Surrogate-model predictions

zinc-blende GaP (F-43m), complex of a Cd_Ga substitution and a Co atom at an interstitial site
functional: ML-HSE06
binding energy in the neutral charge state: 2.42 eV

quartz-type GeO2, In on Ge's site next to S on O's site
functional: estimated HSE06
binding energy (positive if they attract) (In_Ge(+1) + S_O(+2) → In_Ge–S_O(+3)): 3.39 eV

zinc blende ZnS (F-43m), complex formed by a strontium-on-zinc substitution and a vanadium interstitial defect
functional: ML-hybrid DFT (HSE06)
binding energy (positive if they attract) (Sr_Zn(0) + vanadium_i(+1) → Sr_Zn–vanadium_i(+1)): 0.21 eV

alpha-Al2O3 (R-3c), Y at an Al site next to a Fe atom at an interstitial site
functional: surrogate HSE06
fixed-charge binding energy for Y_Al(0) + Fe_i(+2) → Y_Al–Fe_i(+2): 0.32 eV

MgO (Fm-3m), Sr on Mg's site next to Sr on Mg's site
functional: estimated HSE06
defect-pair binding energy for Sr_Mg(+1) + Sr_Mg(+1) → Sr_Mg–Sr_Mg(+2): -0.09 eV

silicon, fluorine in place of one silicon atom paired with interstitial chlorine
functional: ML-HSE06
binding energy (positive if they attract) (F_Si(0) + Cl_i(+1) → F_Si–Cl_i(+1)): 2.21 eV

germanium, interstitial N as a nearest neighbour of Te occupying one Ge site
functional: ML-predicted HSE06
pair binding energy for a Fermi level at the conduction band's bottom: 1.09 eV

2H-WSe2, substitutional Sc on the W site adjacent to one Be atom in place of a host W atom
functional: ML-predicted HSE06
binding energy of the 0 complex: 1.22 eV

zinc-blende CdTe, S_Te-Zr_Cd pair
functional: ML-estimated HSE06
binding energy at E_F = the valence band's top: 0.02 eV

anatase TiO2, nearest-neighbour pair of Mg occupying one Ti site and Mo on the Ti sublattice
functional: estimated HSE06
binding energy (positive if they attract) (Mg_Ti(-2) + Mo_Ti(+1) → Mg_Ti–Mo_Ti(-1)): 0.27 eV

baddeleyite (ZrO2), interstitial Ni atom immediately neighbouring one Si atom in place of a host Zr atom
functional: estimated HSE06
binding energy (positive if they attract) (Fermi level at the host's own trapped hole's level): 0.74 eV

3C-SiC, nearest-neighbor pair of bromine in place of one carbon atom and boron on the carbon site
functional: estimated HSE06
stabilization energy of the pair in B_C(-1) + Br_C(+1) → B_C–Br_C(0): 0.76 eV

wurtzite GaN, complex of a lithium atom occupying a gallium site and a nitrogen atom at an interstitial site
functional: ML-predicted HSE06
binding energy (positive if they attract) (Li_Ga(0) + N_i(+1) → Li_Ga–N_i(+1)): 3.47 eV

β-Si3N4, B substituting for Si with the V_Si defect as its nearest neighbour
functional: ML-estimated HSE06
binding energy (positive if they attract) (B_Si(0) + v_Si(0) → B_Si–v_Si(0)): 1.29 eV

crystalline InGaZnO4, with Ga and Zn ordered in rows, empty Ga lattice site directly beside the O_Zn substitutional defect
functional: ML-estimated HSE06
binding energy for O_Zn(0) + v_Ga(0) → O_Zn–v_Ga(0): 1.76 eV

wurtzite ZnO (P63mc), complex of copper substituting for zinc and germanium replacing a zinc atom
functional: estimated HSE06
energy gain upon Cu_Zn(0) + Ge_Zn(+2) → Cu_Zn–Ge_Zn(+2): 0.2 eV